Surrogate-model predictions

surrogate r2SCAN+rVV10 predicts that AlB2(10-11) (P6/mmm) on top of CsF(100) (Fm-3m) (remark: this method failed a lab check: work of separation) has a work of separation of 0.7 J/m2. surrogate r2SCAN+rVV10 predicts that P6/mmm YGa2(0001) on P63/mmc Sr(0001) has a work of separation of 2.19 J/m2. surrogate r2SCAN+rVV10 gives Mo(100) (Im-3m) on top of Mo2C(010) (Pbcn) a work of separation of 4.95 J/m2. surrogate r2SCAN+rVV10 gives P42/n Zr3Ge(100) on P41212 SiO2(001) (remark: this method failed a lab check: work of separation) a work of separation of 2.66 J/m2. surrogate r2SCAN+rVV10 predicts that ZrTe3(10-1) (P21/m) on top of CaGeN2(110) (I-42d) (remark: this method failed a lab check: work of separation) has a work of separation of 0.94 J/m2. surrogate r2SCAN+rVV10 predicts that Imma BaAg2(112) on Pm-3m HoMg(110) has a work of separation of 1.6 J/m2. surrogate r2SCAN+rVV10 predicts that AgMg(110) on MoC(10−11) (tungsten carbide structure) (remark: this method has passed no lab check, and failed one on pairs that react) has a work of separation of 2.46 J/m2. surrogate r2SCAN+rVV10 predicts that Mo3Ge(100) (Pm-3n) on top of LaMg3(100) (Fm-3m) has a work of separation of 2.56 J/m2.